Properties predicted by machine learning (not simulated directly).

formula	space group	theory	result
PtGa2 on Si(111)	-	ML-r2SCAN meta-GGA	interfacial energy 0.56 J/m²
ordered YTa0.25Nb0.75Sn2Pt2	I4122, #98	ML-r2SCAN meta-GGA	estimated bandgap 0.36 eV